Approximate values from a learned model for materials that may not exist:

ML-r2SCAN predicts that TiCoZn (Cmcm) has a volume of 13.4 Å^3/atom. ML-r2SCAN+rVV10 predicts that C4H10Cl4O6 (No. 14) has a volume of 11.1 Å^3/atom. ML-r2SCAN predicts that Lu2AlZn6BO12 (No. 11) has a volume of 11.3 Å^3/atom. ML-r2SCAN gives CoInTaTe3 (No. 11) a volume of 26.8 Å^3/atom. ML-r2SCAN predicts that Ru4GaBi (No. 71) has a volume of 16.8 Å^3/atom. ML-r2SCAN+rVV10 predicts that LiBi(SO4)2 (C2/m) has a volume of 12.5 Å^3/atom. ML-r2SCAN gives BaSrCe2O6 (No. 11) a volume of 16.5 Å^3/atom. ML-HSE06+D3 gives K8CdTe2Se4 (No. 82) a volume of 31.5 Å^3/atom.